Cd(OH)F in P212121 (at 300 K) was studied in ML-r2SCAN, where its median group velocity v<sub>g</sub> of the heat carriers equals 2.0 km s⁻¹. monoclinic ZnCd<sub>2</sub>In<sub>5</sub>AsS<sub>8</sub> in Cm, no. 8 (at 300 K) was studied in ML-r2SCAN, where its median group velocity v<sub>g</sub> of the heat carriers equals 1.8 km s⁻¹. Within ML-r2SCAN, Pm31AsN30 in R-3 (at 300 K) is found to have a median group velocity v<sub>g</sub> of the heat carriers of 2.7 km s⁻¹. Within ML-r2SCAN, orthorhombic Sr<sub>2</sub>Lu<sub>2</sub>O<sub>5</sub> in Ima2, no. 46 (at 300 K) is found to have a median group velocity v<sub>g</sub> of the heat carriers of 2.5 km s⁻¹.